Properties predicted by machine learning.

monoclinic KCr$_5$Se$_8$ [C2/m, monoclinic] was studied in ML-r2SCAN+rVV10, where its m$_e$* equals 1.51 m0.